Estimated by a model fitted to DFT

crystal & symmetry & case & theory & result \\
\hline
2H-WSe2 & P63/mmc & niobium substituting for tungsten next to nickel replacing a tungsten atom & surrogate HSE06 & binding energy (positive if they attract) (Fermi level at the valence band's top) 0.11 eV \\
polar orthorhombic HfO2 & - & Na substituting for Hf with a single Sr atom replacing Hf as its nearest neighbour & ML-predicted HSE06 & binding energy (positive if they attract) (Na_Hf(-1) + Sr_Hf(-2) → Na_Hf–Sr_Hf(-3)) 0.48 eV \\